Surrogate-model predictions

Crystal & Symmetry & Case & Theory & Result \\
\hline
α-quartz SiO2 & P3221 & nearest-neighbour configuration of Y substituting for Si and the Zr_Si substitutional defect & ML-HSE06 & binding energy (positive if they attract) (Y_Si(+1) + Zr_Si(0) → Y_Si–Zr_Si(+1)) 0.74 eV \\
wurtzite ZnO & - & Re_Zn-Si_Zn pair & ML-estimated HSE06 & binding energy of the +3 complex -0.98 eV \\
zinc-blende GaAs & - & substitutional As on the Ga sublattice next to Sc replacing a Ga atom & ML-HSE06 & binding energy in the neutral charge state 0.12 eV \\
wurtzite GaN & - & Hf on Ga's site next to S on N's site & ML-estimated HSE06 & binding energy with pair and constituents neutral -0.75 eV \\
ferroelectric orthorhombic HfO2 & - & N substituting for O next to N in place of one O atom & surrogate HSE06 & binding energy, neutral complex from neutral partners 1.35 eV \\
bixbyite In2O3 & Ia-3 & 1NN complex of Sn on the In sublattice with one Li atom in an interstitial position & surrogate HSE06 & binding energy (positive if they attract) (Fermi level at mid-gap) -0.35 eV \\
zinc-blende ZnS & - & nearest-neighbour pair of a single Mg atom replacing Zn and one Ag atom in place of a host Zn atom & ML-predicted HSE06 & binding energy of the complex formed via Ag_Zn(0) + Mg_Zn(0) → Ag_Zn–Mg_Zn(0) 0.1 eV \\
rutile SnO2 & - & nitrogen in place of one oxygen atom paired with tellurium at an oxygen site & surrogate HSE06 & binding energy (positive if they attract) (N_O(+3) + Te_O(+2) → N_O–Te_O(+5)) 1 eV \\
zinc-blende SiGe & F-43m & Sr_Ge substitutional defect adjacent to Pt at a site normally held by Ge, an ordered alloy & estimated HSE06 & complex binding energy for total charge -2 0.57 eV \\
C & Fd-3m & complex of an Ag atom occupying a C site and a Fe interstitial & ML-predicted HSE06 & binding energy (positive if they attract) (between neutral defects) 5.91 eV \\
monoclinic Ga2O3 & - & nearest-neighbour pair of Cl occupying one O site and interstitial F & ML-predicted HSE06 & stabilization energy of the pair in Cl_O(+1) + F_i(+1) → Cl_O–F_i(+2) 0.04 eV \\
MgO & Fm-3m & Al on Mg's site next to Ti on Mg's site & surrogate HSE06 & stabilization energy of the pair in Al_Mg(+1) + Ti_Mg(+2) → Al_Mg–Ti_Mg(+3) -0.72 eV \\
sapphire (Al2O3) & - & nearest-neighbour configuration of substitutional Ca on the Al site and W at a site normally held by Al & surrogate HSE06 & binding energy (positive if they attract) (Ca_Al(-1) + W_Al(+3) → Ca_Al–W_Al(+2)) 1.5 eV \\
baddeleyite (ZrO2) & - & 1NN complex of one Li atom in place of a host Zr atom with substitutional Ca on the Zr site & ML-HSE06 & fixed-charge binding energy for Ca_Zr(0) + Li_Zr(-1) → Ca_Zr–Li_Zr(-1) 1.26 eV \\
α-CaF2 & - & first-neighbour pair formed by a single Cd atom replacing Ca and C at a site normally held by F & ML-estimated HSE06 & binding energy in the neutral charge state 1.26 eV \\
orthorhombic Si2N2O & - & substitutional Mg on the Si sublattice paired with Y on the Si site & estimated HSE06 & binding energy associated with Mg_Si(-2) + Y_Si(-1) → Mg_Si–Y_Si(-3) -1.32 eV \\